Estimated by a model fitted to DFT

GaN, substitutional beryllium impurity at the gallium site paired with a substitutional molybdenum impurity at the gallium site | ML-predicted DFT-HSE06 (remark: shallow levels aren't counted) | acceptor level (0/-) above E_v: 2.95 eV
h-BN in P63/mmc, B on N's site next to In on B's site | ML-DFT-HSE06 (remark: shallow levels aren't counted) | triple donor level (3+/2+) above E_v: 0.19 eV
monoclinic HfO2 in P21/c, Lu on Hf's site next to P on Hf's site | ML-predicted DFT-HSE06 (remark: shallow levels aren't counted) | donor level (+/0) above E_v: 0.56 eV
rutile (O₂Ti), substitutional carbon impurity at the oxygen site paired with a carbon interstitial defect | ML-estimated DFT-HSE06 (remark: shallow levels aren't counted) | transition level (2+/0) above E_v: 2.7 eV
diamond cubic Si in Fd-3m, Se on Si's site next to interstitial vanadium (V, which isn't a vacancy) | ML-DFT-HSE06 (remark: shallow levels aren't counted) | donor level (+/0) above E_v: 0.97 eV
beta-Si3N4 in P63/m, Li on Si's site next to a vacancy of Si | ML-estimated DFT-HSE06 (remark: shallow levels aren't counted) | donor level (+/0) above E_v: 0.54 eV
alpha-quartz O₂Si in P3₂21, No. 154, substitutional calcium impurity at the silicon site paired with a substitutional germanium impurity at the silicon site | ML-estimated DFT-HSE06 (remark: shallow levels aren't counted) | acceptor level (0/-) above E_v: 2.53 eV
ceria (CeO₂) in Fm3̄m, No. 225, substitutional germanium impurity at the cerium site paired with a substitutional lanthanum impurity at the cerium site | surrogate DFT-HSE06 (remark: shallow levels aren't counted) | donor level (+/0) above E_v: 0.68 eV
beta-Ga2O3 in C2/m, Fe on Ga's site next to Na on Ga's site | ML-estimated DFT-HSE06 (remark: shallow levels aren't counted) | donor level (+/0) above E_v: 0.75 eV
monoclinic ZrO2 in P21/c, Lu on Zr's site next to Sc on Zr's site | ML-DFT-HSE06 (remark: shallow levels aren't counted) | transition level (0/2-) above E_v: 1.13 eV
alpha-Al₂O₃, substitutional gallium impurity at the aluminum site paired with an iron interstitial defect | ML-estimated DFT-HSE06 (remark: shallow levels aren't counted) | acceptor level (0/-) above E_v: 7.23 eV
4H-CSi, substitutional germanium impurity at the silicon site paired with a substitutional tin impurity at the carbon site | ML-predicted DFT-HSE06 (remark: shallow levels aren't counted) | donor level (+/0) above E_v: 0.75 eV
ordered Hf₀.₅Zr₀.₅O₂ in Pc, No. 7, substitutional carbon impurity at the zirconium site paired with a substitutional sulfur impurity at the oxygen site, ordered alloy | estimated DFT-HSE06 (remark: shallow levels aren't counted) | transition level (0/2-) above E_v: 4.53 eV
MgO, substitutional gallium impurity at the magnesium site paired with a chlorine interstitial defect | surrogate DFT-HSE06 (remark: shallow levels aren't counted) | transition level (0/2-) above E_v: 5.9 eV
GaInO₄Zn in P2/m, No. 10, substitutional beryllium impurity at the zinc site paired with a fluorine interstitial defect, ordered alloy | surrogate DFT-HSE06 (remark: shallow levels aren't counted) | donor level (+/0) above E_v: 0.6 eV
CuAu-I ordered In₀.₅Ga₀.₅As in P4̄m2, No. 115, substitutional fluorine impurity at the arsenic site paired with a substitutional sulfur impurity at the arsenic site, ordered alloy | ML-DFT-HSE06 (remark: shallow levels aren't counted) | transition level (3+/+) above E_v: 0.13 eV